compound  theory  remark  formation energy [eV/atom]
amorphous indium gallium silicon oxide (Ga/(In+Ga+Si) = 0.21, Si/(In+Ga+Si) = 0.12)  ML-r2SCAN+rVV10  a learned potential made the glass  -2.0
a-Nb-B-N (18 at.% B and 13 at.% N, balance Nb, density 2.769 g/cm³)  ML-r2SCAN+rVV10  a learned potential made the glass  -0.2
amorphous Mg77W15In8 oxide  ML-r2SCAN+rVV10  a learned potential made the glass  -2.7
a-HfZrAlON (15.8 at.% Hf, 12.7 at.% Zr, 6.7 at.% Al, 60.3 at.% O and 4.5 at.% N)  ML-r2SCAN+rVV10  a learned potential made the glass  -3.5
a-B-Al-N (35 at.% Al and 20 at.% N, balance B, density 2.530 g/cm³)  ML-r2SCAN+rVV10  a learned potential made the glass  -0.4
a-BN (50 at.% B and 50 at.% N)  ML-r2SCAN+rVV10  a learned potential made the glass  -1.3
a-Se-Sb-Ge (31 at.% Sb and 29 at.% Ge, balance Se)  ML-r2SCAN+rVV10  a learned potential made the glass  -0.1
amorphous germanium indium hafnium silicon oxide (In/(Ge+In+Hf+Si) = 0.18, Hf/(Ge+In+Hf+Si) = 0.07, Si/(Ge+In+Hf+Si) = 0.02)  ML-r2SCAN+rVV10  a learned potential made the glass  -1.9
a-AlHfYSiON (13 at.% Al, 12.6 at.% Hf, 7.5 at.% Y, 6.3 at.% Si, 45.5 at.% O and 15.2 at.% N)  ML-r2SCAN+rVV10  a learned potential made the glass  -2.9
amorphous Ti32Si11Se57  ML-r2SCAN+rVV10  a learned potential made the glass  -0.9
a-HfNbYPbON (15.6 at.% Hf, 7.2 at.% Nb, 6.9 at.% Y, 6.5 at.% Pb, 59.3 at.% O and 4.5 at.% N)  ML-r2SCAN+rVV10  a learned potential made the glass  -3.2
a-HfLaON (26.4 at.% Hf, 10.8 at.% La, 50.9 at.% O and 11.9 at.% N)  ML-r2SCAN+rVV10  a learned potential made the glass  -3.3
a-Ga-As-Ge-Si (21 at.% As, 13 at.% Ge and 8 at.% Si, balance Ga)  ML-r2SCAN+rVV10  a learned potential made the glass  0.0
amorphous tantalum titanium oxide (Ti/(Ta+Ti) = 0.32)  ML-r2SCAN+rVV10  a learned potential made the glass  -3.1
amorphous Zn51Sn35Zr14 oxide  ML-r2SCAN+rVV10  a learned potential made the glass  -2.0
amorphous Al oxynitride with 42% N  ML-r2SCAN+rVV10  a learned potential made the glass  -2.4
amorphous hafnium zirconium lanthanum oxide (Zr/(Hf+Zr+La) = 0.15, La/(Hf+Zr+La) = 0.12)  ML-r2SCAN+rVV10  a learned potential made the glass  -3.7
a-SiCaON (36.5 at.% Si, 1.9 at.% Ca, 35.1 at.% O and 26.5 at.% N)  ML-r2SCAN+rVV10  a learned potential made the glass  -2.1
amorphous Ge8Se82S10  ML-r2SCAN+rVV10  a learned potential made the glass  0.0
amorphous Mo38Ta35Ga27 oxide  ML-r2SCAN+rVV10  a learned potential made the glass  -2.5
a-HfAlScON (16.9 at.% Hf, 16.1 at.% Al, 9.3 at.% Sc, 28.8 at.% O and 28.8 at.% N)  ML-r2SCAN+rVV10  a learned potential made the glass  -2.5
amorphous tantalum gallium titanium oxide (Ga/(Ta+Ga+Ti) = 0.29, Ti/(Ta+Ga+Ti) = 0.17)  ML-r2SCAN+rVV10  a learned potential made the glass  -2.8
amorphous Zn54In33Sn13 oxide  ML-r2SCAN+rVV10  a learned potential made the glass  -1.7
amorphous aluminum gallium titanium oxide (Ga/(Al+Ga+Ti) = 0.36, Ti/(Al+Ga+Ti) = 0.21)  ML-r2SCAN+rVV10  a learned potential made the glass  -2.8
amorphous silicon magnesium zinc oxide (Mg/(Si+Mg+Zn) = 0.19, Zn/(Si+Mg+Zn) = 0.15)  ML-r2SCAN+rVV10  a learned potential made the glass  -2.8
amorphous hafnium niobium germanium oxide (Nb/(Hf+Nb+Ge) = 0.26, Ge/(Hf+Nb+Ge) = 0.12)  ML-r2SCAN+rVV10  a learned potential made the glass  -3.2
amorphous Hf59Nb41 oxide  ML-r2SCAN+rVV10  a learned potential made the glass  -3.3
a-AlON (44.9 at.% Al, 30.9 at.% O and 24.3 at.% N)  ML-r2SCAN+rVV10  a learned potential made the glass  -2.3
amorphous Zr73Ta17N10 at 3.108 g/cm³  ML-r2SCAN+rVV10  a learned potential made the glass  0.0
amorphous B29Si55N16 at 2.909 g/cm³  ML-r2SCAN+rVV10  a learned potential made the glass  0.0
a-Te-As-Ge (31 at.% As and 4 at.% Ge, balance Te)  ML-r2SCAN+rVV10  a learned potential made the glass  0.1
amorphous aluminum titanium lanthanum oxide (Ti/(Al+Ti+La) = 0.18, La/(Al+Ti+La) = 0.08)  ML-r2SCAN+rVV10  a learned potential made the glass  -3.3